A fitted model's guesses

| crystal | symmetry | system | method | remark | result |
|---|---|---|---|---|---|
| amorphous Al64Mg19Si17 oxide | - | - | an ML model of a learned potential | - | ρ_mass 2.77 g/cm^3 |
| Sc₄PdGa | Cm | - | ML-r2SCAN meta-GGA | - | predicted bandgap 0.00 eV |
| AuPb2 on Ga2AsP(001) | - | - | ML-r2SCAN meta-GGA | - | interface energy 0.75 J m-2 |
| TlGa(SeO₄)₂F₂ | P2₁/c | - | ML-r2SCAN+rVV10, averaged at 300 K | - | direction-averaged hole mass 4.6 m0 |
| Na₂LiSi₂Ge₄B₃ | P-1 | at 300 kelvin | ML-r2SCAN meta-GGA | - | phonon thermal conductivity of the isotopically pure crystal 2.57 W/m·K |
| melt-quenched amorphous Si₀.₉₇Ti₀.₀₃OxNy (N/(N+O) = 0.06) | - | - | ML-HSE06 hybrid DFT | a learned potential made the glass | predicted band gap including tail states 4.48 eV |
| Ti₄Sn₂GeN | P-3m1 | - | ML-r2SCAN meta-GGA | - | ħω_p 4.30 eV |
| ZrRu4Al3 | P4/mmm | - | ML-r2SCAN meta-GGA | - | ħω_p 5.24 eV |
| Ti₃GeN | Pm-3m | Ge and Ti on each other's sites, charge: 0 | ML-r2SCAN meta-GGA | - | formation energy of a pair of neighbouring anti-site defects 3.82 eV |
| Be3Ta on amorphous ZrO2 | - | - | ML-r2SCAN meta-GGA | a learned potential made the glass | work per unit area to separate the interface without relaxation 3.48 J m-2 |
| La₃CeN₄(2 2 1) surface | Pm-3m | - | ML-r2SCAN meta-GGA | - | WF 1.95 eV |
| melt-quenched amorphous Si₀.₅₂Ti₀.₂₅Na₀.₁₇Zr₀.₀₆O₁.₇₄₅ | - | - | ML-r2SCAN meta-GGA | a learned potential made the glass | DC dielectric constant 8.1 |
| ThSn₂Si | P4₂/mmc | - | ML-r2SCAN meta-GGA | - | G 36.9 GPa |
| P-4m2 CdZnTe2(100) [zincblende (110)] on F-43m CdS(110) | - | - | ML-r2SCAN+rVV10 with HSE06 band edges | - | E_v(CdZnTe₂) - E_v(CdS) 1.22 eV |
| melt-quenched amorphous Te₀.₅₉Li₀.₂₆Hf₀.₀₉Al₀.₀₆O₁.₅₈ | - | - | ML-r2SCAN+rVV10 | a learned potential made the glass | modulus of elasticity 53 GPa |
| BaO | Fm-3m | Cl_O defect | ML-HSE06 hybrid DFT | further charges may be stable | (0/+1) level relative to the valence band maximum 3.36 eV |